Estimated by a model fitted to DFT

ML-r2SCAN+rVV10 gives cubic NiMnSb(110) on top of cubic Mo3Ge(100) a work of separation (WoS) of 3 J m⁻². ML-r2SCAN+rVV10 predicts that tetragonal MoO2(101) on top of hexagonal LaGa2(0001) has a work of separation (WoS) of 2.9 J m⁻². ML-r2SCAN+rVV10 gives Sr(111) on TiAl-ended Ti3AlN(001) (antiperovskite structure) (remark: this method has passed no lab check, and failed one on pairs that react) an interfacial cleavage energy of 1.4 J m⁻². ML-r2SCAN+rVV10 predicts that cubic Ag2O(110) on top of tetragonal PbTiO3(100) has a work of separation (WoS) of 1.7 J m⁻².